Surrogate-model predictions

| crystal | method | remark | separation work [J/m2] |
|---|---|---|---|
| hexagonal TaSi2(10-11) grown on hexagonal ZrTe(11-20) | ML-estimated r2SCAN+rVV10 | - | 2.06 |
| cubic Pb(100) grown on tetragonal Mo5Si3(100) | ML-estimated r2SCAN+rVV10 | - | 2.37 |
| orthorhombic Nb3B4(001) grown on tetragonal HgCdTe2(100) [zincblende (110)] | ML-estimated r2SCAN+rVV10 | this method failed a lab check: work of separation | 2.24 |
| rhombohedral RbDyS2(0001) grown on hexagonal CuI(10-10) | ML-estimated r2SCAN+rVV10 | - | 0.3 |